1. amorphous Nb0.6Hf0.4O2.3 on GaN: ML-r²SCAN with hybrid band edges (remark: a learned potential made the glass; this method failed a lab check) ΔEc (barrier for electrons) 0.98 eV
2. Hf₀.₇Ge₀.₃O₂/4H-SiC stack: ML-r²SCAN with hybrid band edges (remark: a learned potential made the glass; this method failed a lab check) ΔEc (barrier for electrons) 0.83 eV
3. amorphous B2Si2O7 on GaAs: ML-r²SCAN with hybrid band edges (remark: a learned potential made the glass; this method failed a lab check) ΔEc (barrier for electrons) 4.18 eV
4. amorphous Ta0.9B0.1O2.4 on monolayer MoS2: ML-r²SCAN with hybrid band edges (remark: a learned potential made the glass; this method failed a lab check) ΔEc (barrier for electrons) 1.10 eV
5. amorphous Be0.8Ta0.2O1.11N0.12 on Si: ML-r²SCAN with hybrid band edges (remark: a learned potential made the glass; this method failed a lab check) ΔEc (barrier for electrons) 1.37 eV
6. Pr₀.₇Ba₀.₃O₀.₈₂N₀.₃₅/single-layer WS₂ stack: ML-r²SCAN with hybrid band edges (remark: a learned potential made the glass; this method failed a lab check; 4f levels left out) ΔEc (barrier for electrons) 1.73 eV
7. Ti₀.₆Si₀.₄O₂/single-layer MoSe₂ stack: ML-r²SCAN with hybrid band edges (remark: a learned potential made the glass; this method failed a lab check) ΔEc (barrier for electrons) 0.57 eV
8. Si₀.₅Y₀.₅O₁.₅N₀.₁₇/4H-SiC stack: ML-r²SCAN with hybrid band edges (remark: a learned potential made the glass; this method failed a lab check) ΔEc (barrier for electrons) 1.51 eV
9. Al₀.₆Mg₀.₄O₁.₃/4H-SiC stack: ML-r²SCAN with hybrid band edges (remark: a learned potential made the glass; this method failed a lab check) ΔEc (barrier for electrons) 0.69 eV
10. amorphous Ta0.9V0.1O2.5 on Si: ML-r²SCAN with hybrid band edges (remark: a learned potential made the glass; this method failed a lab check) ΔEc (barrier for electrons) 0.53 eV
11. amorphous Al0.5P0.5O1.45N0.36 on 4H-SiC: ML-r²SCAN with hybrid band edges (remark: a learned potential made the glass; this method failed a lab check) ΔEc (barrier for electrons) 2.45 eV
12. amorphous Hf0.9Lu0.1O1.95 on GaN: ML-r²SCAN with hybrid band edges (remark: a learned potential made the glass; this method failed a lab check) ΔEc (barrier for electrons) 1.86 eV
13. Hf₀.₅Sc₀.₅O₁.₅N₀.₁₇/single-layer MoS₂ stack: ML-r²SCAN with hybrid band edges (remark: a learned potential made the glass; this method failed a lab check) ΔEc (barrier for electrons) 2.42 eV
14. La₀.₈Nb₀.₂O₁.₇/single-layer WSe₂ stack: ML-r²SCAN with hybrid band edges (remark: a learned potential made the glass; this method failed a lab check) ΔEc (barrier for electrons) 2.71 eV
15. amorphous ZrS2 on Ge: ML-r²SCAN with hybrid band edges (remark: a learned potential made the glass; this method failed a lab check) ΔEc (barrier for electrons) 1.25 eV
16. ThTiO₄/GaSb stack: ML-r²SCAN with hybrid band edges (remark: a learned potential made the glass; this method failed a lab check) ΔEc (barrier for electrons) 1.54 eV
17. ZnO/GaAs stack: ML-r²SCAN with hybrid band edges (remark: a learned potential made the glass; this method failed a lab check) ΔEc (barrier for electrons) -0.55 eV
18. Gd₀.₇Ba₀.₃O₀.₉₈N₀.₂₅/4H-SiC stack: ML-r²SCAN with hybrid band edges (remark: a learned potential made the glass; this method failed a lab check) ΔEc (barrier for electrons) -0.38 eV
19. Si₀.₆Be₀.₄O₁.₆/4H-SiC stack: ML-r²SCAN with hybrid band edges (remark: a learned potential made the glass; this method failed a lab check) ΔEc (barrier for electrons) 2.68 eV
20. Nd₀.₈Zr₀.₂O₁.₆/Si stack: ML-r²SCAN with hybrid band edges (remark: a learned potential made the glass; this method failed a lab check; 4f levels left out) ΔEc (barrier for electrons) 1.72 eV
21. amorphous In1O0.91N0.39 on Ga2AsSb: ML-r²SCAN with hybrid band edges (remark: a learned potential made the glass; this method failed a lab check) ΔEc (barrier for electrons) -0.74 eV
22. amorphous La0.8Sm0.2O1.5 on SiGe: ML-r²SCAN with hybrid band edges (remark: a learned potential made the glass; this method failed a lab check; 4f levels left out) ΔEc (barrier for electrons) 2.11 eV
23. Si₀.₆Sc₀.₄O₁.₈/Si stack: ML-r²SCAN with hybrid band edges (remark: a learned potential made the glass; this method failed a lab check) ΔEc (barrier for electrons) 2.25 eV
24. Zr₀.₆Y₀.₄O₁.₈/single-layer MoS₂ stack: ML-r²SCAN with hybrid band edges (remark: a learned potential made the glass; this method failed a lab check) ΔEc (barrier for electrons) 2.69 eV